Task: estimate the ML-r²SCAN+rVV10 result for BaMg2BiAs [P4mm].
Answer: electron mass (along c) 0.96 m_e

Q: What does ML-r²SCAN+rVV10 give for Rb2KAlAs2 [Ibam]?
A: The electron mass (along c) is 0.198 m_e.

Task: estimate the ML-r2SCAN result for rhombohedral Na3Ir2O6 [R-3].
Answer: electron mass (along c) 5.5 m_e

Q: What does ML-r2SCAN give for triclinic CaGeO4 [P1]?
A: The electron mass (along c) is 1.44 m_e.

Task: estimate the ML-r²SCAN+U result for trigonal ScMnNbO6 [P-31c].
Answer: electron mass (along c) 2.82 m_e

Task: estimate the ML-r²SCAN+U result for tetragonal Y2Sc2O7 [I41/a].
Answer: electron mass (along c) 3.5 m_e

Task: estimate the ML-r²SCAN+rVV10 result for Sr3SeS2 [Immm].
Answer: electron mass (along c) 0.42 m_e

Q: What does ML-r2SCAN give for monoclinic tin(II) phosphite (SnHPO3) [P21/c]?
A: The electron mass (along c) is 0.90 m_e.

Q: What does ML-r²SCAN+U give for triclinic Pb2VOF6 [P1]?
A: The electron mass (along c) is 6.5 m_e.

Q: What does ML-r2SCAN give for orthorhombic MgZr2O5 [Cmcm]?
A: The electron mass (along c) is 2.35 m_e.

Task: estimate the ML-r²SCAN+rVV10 result for monoclinic Mg3GaCl10 [C2/c].
Answer: electron mass (along c) 8.8 m_e

Q: What does ML-r2SCAN give for tetragonal Na6P2SnTe8 [P-4m2]?
A: The electron mass (along c) is 0.62 m_e.

Q: What does ML-r²SCAN+rVV10 give for orthorhombic Ag2SnSe2S [Cmc21]?
A: The electron mass (along c) is 0.086 m_e.

Q: What does ML-r2SCAN give for rhombohedral Nb2Fe3Sn2 [R3m]?
A: The electron mass (along c) is 0.76 m_e.

Task: estimate the ML-r²SCAN+U result for rhombohedral Tl2Nb6VCl18 [R-3].
Answer: electron mass (along c) 12.2 m_e

Q: What does ML-r2SCAN give for LiAlO2 [I41/amd]?
A: The electron mass (along c) is 0.44 m_e.